Learned estimates of DFT results for real and hypothetical materials (not simulated directly):

ML-r2SCAN run on Am2CaTl3O6 in C2/m finished: plasma energy ħω_p = 1.13 eV
ML-r2SCAN run on TiRh3/ZnSe(110) interface finished: interface energy = 0.72 J/m^2
ML-r²SCAN+rVV10 run on P63mc InN(10-10) on Pna21 CdP2(100) (remark: this method failed a lab check) finished: work per unit area to separate the interface into two free surfaces = 1.29 J/m^2
ML-r2SCAN run on HfCo2Si in Cmcm, paired Co-on-Si and Si-on-Co antisites, charge: 0 finished: defect formation energy E_form of a closely spaced antisite pair = 1.68 eV
ML-r2SCAN run on WMg2B6 in R-3m, (11-23) slab finished: surface energy = 2.35 J/m^2
ML-r²SCAN+rVV10 with HSE06 band edges run on Co(0001) on KBr(001) (rock salt structure) finished: Schottky barrier Φn = 2.26 eV
ML-r2SCAN run on AlCr4C3 in P63/mmc finished: heat of formation = -0.02 eV/atom
ML-r2SCAN run on Sc2Y4SrO7 in Pmm2 finished: predicted energy gap = 0.00 eV
ML-r2SCAN run on CaPtBa in Pnma, Pt and Ba on each other's sites, charge: 0 finished: defect formation energy E_form of a closely spaced antisite pair = 4.00 eV
ML-r²SCAN+rVV10 run on amorphous aluminum scandium oxynitride (Sc/(Al+Sc) = 0.2, N/(N+O) = 0.23) (remark: a learned potential made the glass) finished: formation energy E_f = -2.86 eV/atom
ML-r²SCAN+rVV10 run on Sn2ZnSc3 in Pnma finished: incompressibility = 77 GPa
ML-r2SCAN run on Co3Zn3CaSr3Si3 in C2/m finished: predicted energy gap = 0.00 eV
ML-HSE06 + SOC run on HgZnS (Hg content 37.5%)/Ge interface (substrate: Si0.25Ge0.75(001)) (remark: this method failed a lab check) finished: valence-band offset (Hg0.375Zn0.625S minus Ge) = -1.53 eV
ML-r2SCAN run on Rh4Be3Al in P63/mmc finished: plasma energy ħω_p = 6.31 eV
ML-HSE06 run on Ni3TiSc2Ge4 in P-4m2 finished: predicted energy gap = 0.00 eV
ML-r²SCAN+U run on Be3Mn4Ge3O12Se in P-43n, at 300 K finished: κ_lat without phonon-isotope scattering = 10.8 W/mK
ML-r²SCAN with HSE06's shift run on a-Te0.38Se0.25In0.21Si0.16 (remark: a learned potential made the glass; this method failed a lab check) finished: predicted Tauc band gap = 1.21 eV
ML-r2SCAN run on P in Al at 750 K finished: GB segregation free energy = -0.57 eV
ML-r2SCAN run on amorphous Ti56Ge44 oxynitride with 37% N (remark: a learned potential made the glass) finished: predicted bandgap with tail states = 2.09 eV
ML-r2SCAN run on NiCaNa2K2As2S2 in Pmma, neutral v_S defect, sulfur chemical potential at its upper limit finished: formation enthalpy = 4.82 eV
ML-r²SCAN+rVV10 run on Bi0.7Si0.16In0.14 amorphous alloy (remark: a learned potential made the glass) finished: Young's modulus E = 30.4 GPa
ML-PBEsol + SOC run on Cr2Te3 in C2/m finished: intrinsic resistivity at 300 K = 85 micro-ohm cm
ML-r²SCAN+rVV10 run on a-Si0.66Ca0.12Sr0.11Y0.11O1.72 (remark: a learned potential made the glass) finished: formation energy E_f = -3.19 eV/atom
ML-r2SCAN run on Ca2Pd4Sr in I4/mmm finished: predicted energy gap = 0.00 eV
ML-r²SCAN+rVV10 run on a-In0.6Si0.23Zn0.17O1.53 (remark: a learned potential made the glass) finished: Young's modulus E = 96 GPa
ML-QSGW run on Si2Sn3O10 in P422 finished: predicted energy gap = 6.45 eV
ML-r2SCAN run on Hg3Cd5Sc3Sr6 in P3, (01-14) slab finished: hydrogen adsorption energy calculated with the r²SCAN functional = -0.83 eV
ML-r²SCAN and r²SCAN+rVV10 run on KCsSb4 in C2/m finished: ε(0) = 11.9
ML-r2SCAN run on Zn3AgCa4 in Pmm2 finished: incompressibility = 35.1 GPa
ML-r2SCAN run on InPd4Y in F-43m finished: plasma energy ħω_p = 3.75 eV
ML-r2SCAN run on amorphous SiO2/HfO2 with a mixed-oxide dipole layer (75% Pb, 25% Ag) (remark: a learned potential made the glass; this method failed a lab check; the HfO2 is largely crystalline) finished: ΔVt = -0.926 V
ML-HSE06 run on MoKr2F10 in R-3m finished: predicted energy gap = 4.10 eV